Predictions of a model fitted to DFT for possibly hypothetical materials (not first-principles results):

[ML-r2SCAN+rVV10 with HSE06 band edges] Cmc21 Ge2ON2(110) on C2/m SrSb2O4(100): valence offset (film less substrate) = -0.49 eV
[ML-r2SCAN+rVV10 with HSE06 band edges] orthorhombic Ca2Ga2O5(010)/tetragonal SnO2(100): valence offset (film less substrate) = 1.31 eV
[ML-r2SCAN+rVV10 with HSE06 band edges] cubic Si(100)/cubic Sc2O3(100): valence offset (film less substrate) = 3.60 eV
[ML-r2SCAN+rVV10 with HSE06 band edges] monoclinic Bi2Se3O10(11-1)/cubic KHgF3(110): valence offset (film less substrate) = -0.63 eV
[ML-r2SCAN+rVV10 with HSE06 band edges] skutterudite IrSb3(110)/cubic Si(110): valence offset (film less substrate) = 0.52 eV
[ML-r2SCAN+rVV10 with HSE06 band edges] spinel Mg2GeO4(110)/cubic CaS(100): valence offset (film less substrate) = -2.25 eV
[ML-r2SCAN+rVV10 with HSE06 band edges] Pnnm InS(010) on P21/c La2Si2O7(001): valence offset (film less substrate) = 2.16 eV
[ML-r2SCAN+rVV10 with HSE06 band edges] MoSi2-type OsAl2(001)/tetragonal BaHfN2(001): valence offset (film less substrate) = 1.31 eV
[ML-r2SCAN+rVV10 with HSE06 band edges] rhombohedral NaInS2(10-11)/rhombohedral MgAl2Se4(0001): valence offset (film less substrate) = -0.53 eV
[ML-r2SCAN+rVV10 with HSE06 band edges] cubic Ge(110)/cubic antiperovskite Ca3PN(110): valence offset (film less substrate) = 0.39 eV
[ML-r2SCAN+rVV10 with HSE06 band edges] tetragonal ZnF2(110)/cubic Ge(100): valence offset (film less substrate) = -4.96 eV
[ML-r2SCAN+rVV10 with HSE06 band edges] orthorhombic YCuS2(100)/cubic YN(100): valence offset (film less substrate) = -0.94 eV
[ML-r2SCAN+rVV10 with HSE06 band edges] tetragonal TmOI(001)/cubic BN(100) (remark: 4f levels left out): valence offset (film less substrate) = -0.19 eV
[ML-r2SCAN+rVV10 with HSE06 band edges] monoclinic Zn3Mo2O9(001)/tetragonal SrWO4(112): valence offset (film less substrate) = 1.04 eV
[ML-r2SCAN+rVV10 with HSE06 band edges] cubic Cu3NbSe4(110)/tetragonal BaMoO4(001): valence offset (film less substrate) = 3.34 eV
[ML-r2SCAN+rVV10 with HSE06 band edges] P21/c La2SiO5(100) on I-42d CuAlS2(110): valence offset (film less substrate) = -2.12 eV
[ML-r2SCAN+rVV10 with HSE06 band edges] orthorhombic Ag2SO4(111)/α-GaGeTe(0001): valence offset (film less substrate) = -1.01 eV
[ML-r2SCAN+rVV10 with HSE06 band edges] P-3m1 Ge2As2Te5(0001) on I-4 Cu2ZnSnS4(001): valence offset (film less substrate) = 0.23 eV
[ML-r2SCAN+rVV10 with HSE06 band edges] hexagonal AlN(10-10)/trigonal Cs2PtC2(10-10): valence offset (film less substrate) = -3.57 eV
[ML-r2SCAN+rVV10 with HSE06 band edges] rhombohedral KYS2(10-14)/zircon-type HfSiO4(110): valence offset (film less substrate) = 3.34 eV
[ML-r2SCAN+rVV10 with HSE06 band edges] cubic CsPbCl3(100)/orthorhombic GeAsSe(001): valence offset (film less substrate) = 1.31 eV
[ML-r2SCAN+rVV10 with HSE06 band edges] Pnma CaH2(001) on P63mc AlN(11-20): valence offset (film less substrate) = -0.21 eV
[ML-r2SCAN+rVV10 with HSE06 band edges] tetragonal PbTiO3(100)/zircon-type CaCrO4(100): valence offset (film less substrate) = 2.11 eV
[ML-r2SCAN+rVV10 with HSE06 band edges] orthorhombic Sn2S3(101)/monoclinic In2Ge2O7(111): valence offset (film less substrate) = 2.94 eV
[ML-r2SCAN+rVV10 with HSE06 band edges] rhombohedral AgScO2(01-12)/half-Heusler LiZnP(110), lattice match 2: valence offset (film less substrate) = -1.95 eV
[ML-r2SCAN+rVV10 with HSE06 band edges] hexagonal CdS(11-20)/rhombohedral LaAlO3(0001): valence offset (film less substrate) = 1.59 eV
[ML-r2SCAN+rVV10 with HSE06 band edges] orthorhombic AlInN2(010) [wurtzite (10-10)]/orthorhombic BaZnF4(010), lattice match 2: valence offset (film less substrate) = 3.95 eV
[ML-r2SCAN+rVV10 with HSE06 band edges] monoclinic XeF4(11-1)/chalcopyrite AgAlTe2(110): valence offset (film less substrate) = -2.36 eV
[ML-r2SCAN+rVV10 with HSE06 band edges] SiC(110) [F-43m]/hexagonal MoSe2(0001), lattice match 2: valence offset (film less substrate) = -1.06 eV
[ML-r2SCAN+rVV10 with HSE06 band edges] orthorhombic Si2N2O(100)/α-Cr2O3(0001): valence offset (film less substrate) = -1.22 eV
[ML-r2SCAN+rVV10 with HSE06 band edges] C2/c LaNbO4(010) on Fm-3m PbS(111), fit 2: valence offset (film less substrate) = -3.91 eV
[ML-r2SCAN+rVV10 with HSE06 band edges] cubic MgTe2(100)/cubic CdTe(110): valence offset (film less substrate) = -0.08 eV